Estimated by a model fitted to DFT

formula; theory; remark; ideal work of separation [J/m²]
monoclinic LaNbO4(110) with an orthorhombic Cu2CdGeS4(010) overlayer; ML-estimated r²SCAN+rVV10; -; 0.61
Pd(001)/TiN(110); ML-estimated r²SCAN+rVV10; this method has passed no lab check, and failed one on pairs that react; 3.48
I4/mcm Hf2Ge(112) on Pmmn Cu3Sn(100); ML-estimated r²SCAN+rVV10; -; 2.92
hexagonal CdS(11-20) with a hexagonal La(0001) overlayer; ML-estimated r²SCAN+rVV10; this method failed a lab check: work of separation; 1.95
P4mm BaTiO3(100) on P42/nmc Zn3P2(001); ML-estimated r²SCAN+rVV10; -; 0.97
α-Ti3SiC2(0001) with a hexagonal TaSi2(0001) overlayer; ML-estimated r²SCAN+rVV10; -; 4.81
Pt(111)/ZnAl2O4(001); ML-estimated r²SCAN+rVV10; this method failed a lab check: a work of adhesion's change between two substrates; 0.98
tetragonal Sr4P2O(110) with a MoSi2-type TaNi2(001) overlayer; ML-estimated r²SCAN+rVV10; this method failed a lab check: work of separation; 1.46
hexagonal Cd(10-11) with a MAX-phase Ti2AlN(0001) overlayer; ML-estimated r²SCAN+rVV10; -; 3.1
cubic NaF(100) with a cubic Li2Te(111) overlayer; ML-estimated r²SCAN+rVV10; -; 0.39
pyrite-type PtAs2(110) with a cubic Ag3PO4(110) overlayer; ML-estimated r²SCAN+rVV10; -; 1.45
I4/mmm Y2BiO2(101) on P42/nmc Nb4O5(100); ML-estimated r²SCAN+rVV10; -; 2.47
Pm-3m MgAu(111) on Pm-3m CuAu3(110); ML-estimated r²SCAN+rVV10; -; 2.71
Zr(0001)/ZnO(11−20); ML-estimated r²SCAN+rVV10; this method failed a lab check: a work of adhesion's change between two substrates; 3.85
tetragonal Mo5Si3(100) with a CrB-type TaB(010) overlayer; ML-estimated r²SCAN+rVV10; -; 5.23
Pnma TlAgTe(100) on Pnma SnSe(100); ML-estimated r²SCAN+rVV10; -; 0.39